Approximate values from a learned model for materials that may not exist.

ML-DFT-r2SCAN run on (30-1)-oriented Na2Li2Ir2O9 surface in C2 finished: WF = 5.53 eV
ML-HSE06 with spin–orbit coupling run on interface of AlAs with InAsP (56.25% P) grown on GaAs(001) (remark: this method failed a lab check) finished: ΔE_v (first layer relative to the second layer) = -0.56 eV
ML-r²SCAN+rVV10 run on Mg4Sn2Se3At6 in P-3m1 finished: shear elastic modulus = 13.9 GPa
ML-DFT-r2SCAN run on (111)-oriented ThRe2Zn10 surface in Cmcm finished: WF = 4.02 eV
ML-r²SCAN+U run on (111)-oriented Rb2KMnO4 surface in P21/m, from the bulk band edges finished: ionization potential (IP) = 3.47 eV
ML-r²SCAN+rVV10 with HSE06 band edges run on Hf2Si(101) (I4/mcm)/K2PdCl4(111) (P4/mmm) Schottky contact (remark: this method failed a lab check) finished: n-SBH = 0.40 eV
ML-r²SCAN with HSE06 band edges run on ScVO4 in Pnc2, vanadium self-interstitial (remark: further charges may be stable) finished: (+1/0) thermodynamic transition level above the valence band edge = 2.76 eV
ML-DFT-r2SCAN run on Pd12PtCu3 in P4/mmm, (100) surface finished: specific surface energy = 1.77 J m⁻²
ML-r²SCAN with HSE06 band edges run on HfNi2Si2 on Cd2SeTe(001) (remark: this method failed a lab check) finished: n-SBH = 0.11 eV
ML-r²SCAN+rVV10 run on Na2YNpTe4 in P2/m, (001) surface finished: specific surface energy = 0.49 J m⁻²
ML-r²SCAN+rVV10 with HSE06 band edges run on Rh(111) on CaSnO3(001) (orthorhombic perovskite structure) finished: n-SBH = 1.06 eV
ML-r²SCAN+rVV10 run on Zn(0001) on a Ti-terminated Ti2AlN(0001) substrate (remark: this method failed a lab check) finished: work of separation W_sep = 3.54 J m⁻²